Rough figures, taken from calculations and perturbed at random

Calculations on C on N's site next to Sc on Ga's site in wurtzite GaN (P63mc) with approximate hybrid DFT (HSE06) yield a binding energy (positive if they attract) (Fermi level at mid-gap) of -0.82 eV.
With approximate hybrid DFT (HSE06), we obtain for Sn on Ga's site next to interstitial O in InGaZnO4 (P2/m) (an ordered alloy) a binding energy (positive if they attract) (between neutral defects) of 0.81 eV.
Calculations on a pair made of carbon incorporated on the oxygen sublattice and an oxygen monovacancy in baddeleyite-type HfO2 with approximate hybrid DFT (HSE06) yield a binding energy (positive if they attract) (C_O(-2) + v_O(0) → C_O–v_O(-2)) of 0.44 eV.
Calculations on a pair made of calcium incorporated on the aluminum sublattice and germanium incorporated on the aluminum sublattice in corundum (Al2O3) with approximate hybrid DFT (HSE06) (remark: some electrons of Ca_Al–Ge_Al(-3) may be the host's own; some electrons of Ca_Al–Ge_Al(-4) may be the host's own) yield a transition level above valence band (-3/-4) of 7.65 eV.
Calculations on a pair made of calcium incorporated on the lanthanum sublattice and an oxygen monovacancy in rhombohedral LaAlO3 with approximate hybrid DFT (HSE06) yield a binding energy (positive if they attract) (Ca_La(0) + v_O(+2) → Ca_La–v_O(+2)) of 0.21 eV.
Calculations on a pair made of cadmium incorporated on the gallium sublattice and nitrogen incorporated on the phosphorus sublattice in zinc-blende GaP with approximate hybrid DFT (HSE06) yield a binding energy (positive if they attract) (Cd_Ga(-1) + N_P(0) → Cd_Ga–N_P(-1)) of 0.61 eV.
With approximate hybrid DFT (HSE06), we obtain for a pair made of tellurium on a lattice site and interstitial nitrogen in diamond cubic Si (Fd-3m, No. 227) a binding energy (positive if they attract) (between neutral defects) of 1.98 eV.
With approximate hybrid DFT (HSE06), we obtain for a pair made of an oxygen self-interstitial and an oxygen self-interstitial in bixbyite In2O3 a binding energy (positive if they attract) (O_i(0) + O_i(+1) → O_i–O_i(+1)) of -0.03 eV.
Calculations on interstitial H next to interstitial H in 4H-SiC (P63mc) with approximate hybrid DFT (HSE06) yield a transition level below conduction band (+2/0) of 2.75 eV.
Calculations on scandium incorporated on the zirconium sublattice in monoclinic ZrO2 (P2_1/c, No. 14) with approximate hybrid DFT (HSE06) yield a transition level above valence band (0/-1) of 0.51 eV.
With approximate DFT (r2SCAN), we obtain for the fluorine–vacancy pair moving on the oxygen sublattice in β-Ga2O3 (triply positive) (remark: The guest and the vacancy have formal charges of one sign, so they may repel, and be kept together only by the definition) a migration barrier (along [0 1 0]) of 1.24 eV.
Calculations on a pair made of carbon incorporated on the oxygen sublattice and hafnium incorporated on the silicon sublattice in low quartz (SiO2) with approximate hybrid DFT (HSE06) (remark: C_O–Hf_Si(+2) may not be converged; C_O–Hf_Si(+1) may not be converged; the host may rearrange around C_O–Hf_Si(+1); the host may rearrange around C_O–Hf_Si(+2)) yield a transition level above valence band (+2/+1) of 2 eV.
With approximate hybrid DFT (HSE06), we obtain for yttrium incorporated on the zirconium sublattice in ordered Hf0.5Zr0.5O2 (Pc, No. 7) (atomically ordered alloy) a transition level above valence band (0/-1) of 0.48 eV.
Calculations on a pair made of a nitrogen self-interstitial and a nitrogen self-interstitial in w-AlN with approximate hybrid DFT (HSE06) (remark: the host may rearrange around N_i–N_i(-4); N_i–N_i(-4) may not be converged; N_i–N_i(-6) is lower with its parts further apart; the host may rearrange around N_i–N_i(-6); N_i–N_i(-6) may not be converged; at or just beyond a band edge in HSE06) yield a transition level above valence band (-4/-6) of 5.56 eV.
Calculations on Mg on In's site next to Se on P's site in zinc-blende InP (F-43m) with approximate hybrid DFT (HSE06) yield a binding energy (positive if they attract) (between neutral defects) of 1.34 eV.
Calculations on a pair made of tin on a lattice site and interstitial lithium in Ge-I with approximate hybrid DFT (HSE06) yield a binding energy (positive if they attract) (Sn_Ge(0) + Li_i(+1) → Sn_Ge–Li_i(+1)) of -0.11 eV.
Calculations on a pair made of aluminum incorporated on the magnesium sublattice and sodium incorporated on the magnesium sublattice in MgO (Fm-3m, No. 225) with approximate hybrid DFT (HSE06) yield a binding energy (positive if they attract) (Fermi level at mid-gap) of 0.67 eV.
Calculations on interstitial silver (Ag_i) diffusion in zinc-blende ZnTe (singly positive) with approximate DFT (r2SCAN) yield a migration barrier (in all three dimensions) of 0.39 eV.
With approximate hybrid DFT (HSE06), we obtain for the zirconium–vacancy pair moving on the boron sublattice in zinc-blende BN (doubly negative) a migration barrier (in all three dimensions) of 5.04 eV.